Surrogate-model predictions

## monoclinic HfO2, Al_Hf-Mn_i pair
surrogate HSE06 results
remark: shallow levels aren't counted
ε(0/-1) − E_V: 3.94 eV